Rough figures, taken from calculations and perturbed at random.

The value we adopt for the approximate HSE06 segregation energy from bulk Si$_{0.5}$Ge$_{0.5}$ of In in place of Ge or Si at the interface of Si0.5Ge0.5 on Si(111) (1.95×10¹⁴ per cm²) (remark: the alloy is an ordered stand-in) is 0.06 eV.
Evaluating the segregation energy from bulk GaSb for N incorporated on the Sb sublattice at the InAs-on-GaSb(001) interface (1.33 x 10^14 cm^-2) with approximate r2SCAN gives about -0.3 eV.
The table lists the approximate r2SCAN segregation energy from bulk Si$_{0.5}$Ge$_{0.5}$ for substitutional Bi on Ge or Si sites at the Si$_{0.5}$Ge$_{0.5}$/Si(110) interface (0.6 x 10^14 cm^-2) (remark: the alloy is an ordered stand-in) as about 0.00 eV.
If you need the segregation energy from bulk Si$_{0.75}$Ge$_{0.25}$ for H as an interstitial at the interface of Si on Si0.75Ge0.25(001) (0.83×10¹⁴ per cm²) (remark: the alloy is an ordered stand-in), approximate r2SCAN gives -0.04 eV.
Approximate HSE06 segregation energy relative to bulk silicon for H (interstitial) at the boundary between the Si$_{0.75}$Ge$_{0.25}$ layer and the underlying Si(110) (1.19 x 10^14 cm^-2) (remark: the alloy is an ordered stand-in): -0.02 eV.
Applied to P incorporated on the As sublattice at the In$_{0.5}$Al$_{0.5}$As-on-In$_{0.5}$Ga$_{0.5}$As(001) interface (1.44 x 10^14 cm^-2), approximate r2SCAN gives the segregation energy from bulk In$_{0.5}$Al$_{0.5}$As as about 0.05 eV.
Our approximate r2SCAN estimate of the segregation energy relative to bulk germanium for a substitutional S impurity (Ge or Si site) at the Ge-on-Si(001) interface (1.69 x 10^14 cm^-2) is -0.03 eV.
Density functional theory with approximate HSE06 puts the segregation energy from bulk In$_{0.5}$Ga$_{0.5}$As for Sc in place of Al, Ga or In at the interface of In0.5Al0.5As on In0.5Ga0.5As(001) (1.44×10¹⁴ per cm²) at -0.03 eV.
At the approximate HSE06 level, the segregation energy from bulk Al$_{0.5}$Ga$_{0.5}$As for Al- or Ga-site Cd at the Al$_{0.5}$Ga$_{0.5}$As-on-GaAs(001) interface (1.56 x 10^14 cm^-2) is about -0.06 eV.
